ML-DFT-r2SCAN gives YIn3Ga8Ni6W (P-62m) an intraband plasma frequency of 3.6 eV.
ML-DFT-r2SCAN predicts that ScPdGa14 (Cmmm) has an intraband plasma frequency of 6.0 eV.